Estimated by a model fitted to DFT

Formula & Space group & Case & Functional & Result \\
\hline
θ-Al2O3 & - & boron atom occupying an aluminum site next to a potassium atom at an interstitial site & ML-predicted HSE06 & binding energy (positive if they attract) (B_Al(0) + K_i(-1) → B_Al–K_i(-1)) 0.97 eV \\
wurtzite AlN & P63mc & As_N substitutional defect with Mn on the Al sublattice as its nearest neighbour & surrogate HSE06 & binding energy (positive if they attract) (As_N(0) + Mn_Al(0) → As_N–Mn_Al(0)) 1.03 eV \\